Surrogate-model predictions

silicon, complex of an In_Si substitution and a K atom at an interstitial site by ML-HSE06 → binding energy of the neutral pair 1.61 eV